{"formula": "magnesium scandium boride (MgSc₂B₂₈)", "sg": "#62", "xc": "ML-HSE06", "density [g cm⁻³]": 2.75}